Estimates for ideal, clean interfaces

With ML-estimated r2SCAN+rVV10, we obtain for CaNb2O6 (100) with a TiIr3 (110) overlayer (remark: this method failed a lab check: work of separation) an interfacial work of separation of 0.88 J/m².

Calculations on PrH2 (110) with a Ta3B2 (110) overlayer with ML-estimated r2SCAN+rVV10 yield an interfacial work of separation of 2.55 J/m².

With ML-estimated r2SCAN+rVV10, we obtain for CuAu(101) on PtSi(111) (MnP structure) (remark: this method has passed no lab check, and failed one on pairs that react) an interfacial work of separation of 2.26 J/m².

Calculations on TmIn3 (100) with an Ir2P (110) overlayer with ML-estimated r2SCAN+rVV10 yield an interfacial work of separation of 3.06 J/m².

Calculations on I41/amd Sn(110) on I4/mmm SnF4(001) with ML-estimated r2SCAN+rVV10 (remark: this method failed a lab check: work of separation) yield an interfacial work of separation of 0.47 J/m².

With ML-estimated r2SCAN+rVV10, we obtain for Cmcm LaRh(010) on P42/nmc HfO2(001) (remark: this method failed a lab check: work of separation) an interfacial work of separation of 1.17 J/m².

With ML-estimated r2SCAN+rVV10, we obtain for F-43m ZnSe(111)A on F-43m ZnS(111)B an interfacial work of separation of 1.61 J/m².

With ML-estimated r2SCAN+rVV10, we obtain for B4C (010) with a ZrPtGe (001) overlayer (remark: this method failed a lab check: work of separation) an interfacial work of separation of 3.7 J/m².

With ML-estimated r2SCAN+rVV10, we obtain for LaNi2 (110) with a Pd2Ge (10-10) overlayer an interfacial work of separation of 3.14 J/m².

With ML-estimated r2SCAN+rVV10, we obtain for Cmcm HfGe2(010) on Pa-3 PtAs2(100) (remark: this method failed a lab check: work of separation) an interfacial work of separation of 2.33 J/m².

With ML-estimated r2SCAN+rVV10, we obtain for P63/mmc Nb2AlC(0001) on F-43m BeSe(100) (remark: this method failed a lab check: work of separation) an interfacial work of separation of 2.26 J/m².

Calculations on V (100) with a Ta2B (001) overlayer with ML-estimated r2SCAN+rVV10 yield an interfacial work of separation of 5.18 J/m².

With ML-estimated r2SCAN+rVV10, we obtain for Pt (001) on a LiGaO2 (100) (β-NaFeO2 type) substrate (remark: this method failed a lab check: a work of adhesion's change between two substrates) an interfacial work of separation of 1.95 J/m².

Calculations on Na3P (10-10) with a MgPd (110) overlayer with ML-estimated r2SCAN+rVV10 (remark: this method failed a lab check: work of separation) yield an interfacial work of separation of 0.85 J/m².

Calculations on Ag2BaGeS4 (001) with an InTe (100) overlayer with ML-estimated r2SCAN+rVV10 (remark: this method failed a lab check: work of separation) yield an interfacial work of separation of 0.39 J/m².

With ML-estimated r2SCAN+rVV10, we obtain for FeNi (100) with a VIr3 (111) overlayer an interfacial work of separation of 4.48 J/m².

With ML-estimated r2SCAN+rVV10, we obtain for hexagonal Si3N4 (10-10) with a Sc5Ge3 (10-10) overlayer (remark: this method failed a lab check: work of separation) an interfacial work of separation of 3.82 J/m².

Calculations on I41/amd Mo2N(001) on P4/nmm NdOBr(001) with ML-estimated r2SCAN+rVV10 (remark: this method failed a lab check: work of separation) yield an interfacial work of separation of 0.64 J/m².

Calculations on TiSi2 (021) (Cmcm) with a Fe2B (001) overlayer with ML-estimated r2SCAN+rVV10 yield an interfacial work of separation of 3.95 J/m².

Calculations on Co2Al9 (101) with a NbC (100) overlayer with ML-estimated r2SCAN+rVV10 yield an interfacial work of separation of 2.24 J/m².

Calculations on HfN (100) with a Mo5Si3 (100) overlayer with ML-estimated r2SCAN+rVV10 yield an interfacial work of separation of 3.12 J/m².

Calculations on AgAlTe2 (110) with a tetragonal MoO2 (100) overlayer with ML-estimated r2SCAN+rVV10 (remark: this method failed a lab check: work of separation) yield an interfacial work of separation of 0.42 J/m².

Calculations on BaAl2O4 (0001) with a BaCl2 (001) overlayer with ML-estimated r2SCAN+rVV10 yield an interfacial work of separation of 1.09 J/m².

Calculations on TiSi2 (001) (Cmcm) with a Ti3Al (20-21) overlayer with ML-estimated r2SCAN+rVV10 yield an interfacial work of separation of 3.64 J/m².

With ML-estimated r2SCAN+rVV10, we obtain for Cmcm LaRh(010) on Pnnm Bi2O2S(110) (remark: this method failed a lab check: work of separation) an interfacial work of separation of 1.82 J/m².

Calculations on I-4 Zr3Te(100) on Pm-3m SrTiO3(100) with ML-estimated r2SCAN+rVV10 (remark: this method failed a lab check: work of separation) yield an interfacial work of separation of 2.66 J/m².

With ML-estimated r2SCAN+rVV10, we obtain for Os (0001) on a Sc-terminated ScB2 (0001) (aluminium diboride type) substrate (remark: this method has passed no lab check, and failed one on pairs that react) an interfacial work of separation of 4.68 J/m².

Calculations on PtAl (100) with a Pt3Te4 (0001) overlayer with ML-estimated r2SCAN+rVV10 yield an interfacial work of separation of 1.21 J/m².

Calculations on Te2SO7 (110) with a Ta4AlC3 (0001) overlayer with ML-estimated r2SCAN+rVV10 (remark: this method failed a lab check: work of separation) yield an interfacial work of separation of 2.69 J/m².

With ML-estimated r2SCAN+rVV10, we obtain for NdOCl (001) with an YB6 (110) overlayer (remark: this method failed a lab check: work of separation) an interfacial work of separation of 0.65 J/m².

Calculations on AgScO2 (01-12) with an AuSn (0001) overlayer with ML-estimated r2SCAN+rVV10 (remark: this method failed a lab check: work of separation) yield an interfacial work of separation of 0.67 J/m².

With ML-estimated r2SCAN+rVV10, we obtain for TiB2 (0001) with a PrB6 (111) overlayer an interfacial work of separation of 4.16 J/m².